Surrogate-model predictions for real and hypothetical materials

interface of Si₀.₆₈₇₅Ge₀.₂₁₈₇₅Sn₀.₀₉₃₇₅ with Si₁₋ₓSnₓ (x = 0.09375) on a (001) Si substrate | ML-HSE06+SOC (remark: this method failed a lab check) | electron barrier from the first layer into the second -0.1 eV
glassy Si₂₄Y₉.₄Mg₇.₃O₃₉.₁N₂₀.₂ | ML-r2SCAN (remark: a learned potential made the glass) | formation energy -2.5 eV/atom
ordered BaMgSi₀.₂₅Sn₁.₇₅Se₆ (P-1) | ML-r²SCANh | electronic permittivity 6.2
In(001) [I4/mmm]/BaO(100) [Fm-3m] interface | ML-r²SCAN+rVV10 (remark: this method failed a lab check) | work of separation 0.7 J/m²